Estimates, from a fitted model

Table. ML-estimated melting point [K].
IrN₂ is 1667
Zn₅Te is 887
Cs₃ScBr₆ is 981
AuTl is 730
Rb₃TbCl₆ is 1073
Te₂Rh₃Pb₂ is 1143
PCu is 976
TlAlTe₂ is 1146